Output of a DFT surrogate for materials that may not exist (not calculations):

ML-r²SCAN+rVV10 with HSE06 band edges gives cubic SrTiO₃(110) covered by cubic LaSn₃(110) (remark: this method failed a lab check) an electron barrier of 0.10 eV. ML-r²SCAN+rVV10 with HSE06 band edges predicts that P4/mbm Hf3Si2(100) on P-1 Mg2V2O7(001) (remark: this method failed a lab check) has an electron barrier of 0.41 eV.